Output of a DFT surrogate for possibly hypothetical materials

[ML-r²SCAN] Sc3Pt8Sn [No. 160]: width of the hyperbolic frequency range = 0.000 eV
[ML-r²SCAN] Sc2Mo4Sn5 [No. 72]: width of the hyperbolic frequency range = 0.000 eV
[ML-r²SCAN] LaZr4TaAg6 [No. 6]: width of the hyperbolic frequency range = 0.000 eV
[ML-r2SCAN+rVV10] SrSbAlS3 [P4/mmm]: width of the hyperbolic frequency range = 1.075 eV
[ML-r²SCAN] ZrMoAl [Amm2]: width of the hyperbolic frequency range = 0.000 eV
[ML-r²SCAN] MgBe6In3Pt4Cl3 [No. 194]: width of the hyperbolic frequency range = 0.175 eV
[ML-r²SCAN] Co5Ru2B4 [Cm]: width of the hyperbolic frequency range = 0.000 eV
[ML-r²SCAN] Ca3Mg4Al4 [Immm]: width of the hyperbolic frequency range = 0.000 eV
[ML-r²SCAN] Ti3Te4In2Ga2 [No. 47]: width of the hyperbolic frequency range = 0.000 eV
[ML-r²SCAN] Ba5Mg6Zn15Sn4 [No. 107]: width of the hyperbolic frequency range = 0.000 eV
[ML-r²SCAN] Sr3Au4Sn2 [No. 12]: width of the hyperbolic frequency range = 0.000 eV
[ML-r²SCAN] Ba2Zn3Ga5 [No. 72]: width of the hyperbolic frequency range = 0.000 eV